Estimates, from a fitted model

Columns: ML-estimated band gap [electron-volts]; ML-estimated incompressibility [GPa]; ML-estimated electronic dielectric constant; ML-estimated Debye θ [K]; ML-estimated ΔH_f [eV/at.]
In1 P2 S12 Tl2 V3 | 1.53 30.0 6.2 213 -0.71
Sn0.95Hf0.05F4 | 6.31 37.3 2.23 337 -2.56
GaN0.98S0.02 | 3.27 199 5.1 622 -0.73
Bi2Te2.5Se0.5 | 0.23 37.1 31.8 163 -0.19
Ag1 Rb1 Te1 | 1.40 24.5 6.1 159 -0.70
Eu1 Rb1 Ru3 S8 | 0.45 66 10.4 264 -0.94
F1 Li3 Mo1 O4 | 4.83 45.2 2.75 428 -2.45
Fe2 O18 Si6 Zn3 | 3.27 131 3.08 566 -2.62
Hg4 I3 W2 | 1.38 26.1 8.1 102 -0.12
Ca3 Ga3 In3 Sb2 Te15 | 0.93 27.8 10.2 168 -0.67
S0.3Li0.7 | 4.37 38.8 3.75 579 -1.49
K2NdTa2S7 | 1.36 38.9 6.8 229 -1.54
Eu3Ni2N6.93Li0.07 | 0.94 143 11.1 368 -0.66
Zr0.91Ti0.09S3 | 1.83 45.3 7.0 302 -1.57
Br1 Ca2 Fe1 O3 | 2.17 78 4.16 364 -2.59
Sr2Ge0.05Sb2Se2.95O2 | 1.63 39.1 9.8 209 -1.64